Estimates for ideal, clean interfaces

| Compound | Method | Remark | Result |
|---|---|---|---|
| Ga2Se3(010)/MgF2(100) interface | surrogate r2SCAN+rVV10 | - | ideal work of separation (W_sep) 0.23 J m-2 |
| Ta3Al2C(100)/CsO(011) interface | surrogate r2SCAN+rVV10 | this method failed a lab check: work of separation | ideal work of separation (W_sep) 0.96 J m-2 |
| PtCoO2(01-12)/RbSmO2(0001) interface | surrogate r2SCAN+rVV10 | this method failed a lab check: work of separation | ideal work of separation (W_sep) 0.58 J m-2 |
| Lu(0001)/FePt(101) interface | surrogate r2SCAN+rVV10 | - | ideal work of separation (W_sep) 4.03 J m-2 |
| Be(0001) on ZrSi2(001) (C49 structure) | surrogate r2SCAN+rVV10 | this method has passed no lab check, and failed one on pairs that react | separation work 2.29 J m-2 |
| interface between K(110) and Si-terminated 312 MAX-type Ti3SiC2(0001) | surrogate r2SCAN+rVV10 | this method has passed no lab check, and failed one on pairs that react | separation work 1.24 J m-2 |
| P63/mmc Ru(0001) on R3m BaTiO3(11-20) | surrogate r2SCAN+rVV10 | this method failed a lab check: work of separation | ideal work of separation (W_sep) 1.36 J m-2 |
| Ru(10-11)/ZrSiSe(001) interface | surrogate r2SCAN+rVV10 | - | ideal work of separation (W_sep) 1.97 J m-2 |
| Pd7Se4(100)/Cu3VS4(100) interface | surrogate r2SCAN+rVV10 | this method failed a lab check: work of separation | ideal work of separation (W_sep) 1.23 J m-2 |
| BaMgF4(010)/RbSmS2(10-14) interface | surrogate r2SCAN+rVV10 | - | ideal work of separation (W_sep) 0.66 J m-2 |
| PdGa(100)/ScAl3(110) interface | surrogate r2SCAN+rVV10 | - | ideal work of separation (W_sep) 2.41 J m-2 |
| ZrW2(110)/Ga2AsP(100) [zincblende (110)] interface | surrogate r2SCAN+rVV10 | this method failed a lab check: work of separation | ideal work of separation (W_sep) 3.64 J m-2 |